Predictions of a model fitted to DFT for possibly hypothetical materials:

We ran ML-r2SCAN+rVV10 on NiSi(001) on top of RuAs$_2$(101) (remark: this method failed a lab check) and found that its work of separation is 2.74 J m-2.

When Y$_2$C(0001) on top of B$_6$P(10$\bar{1}$1) is calculated with ML-r2SCAN+rVV10 (remark: this method failed a lab check), the work of separation is 3.61 J m-2.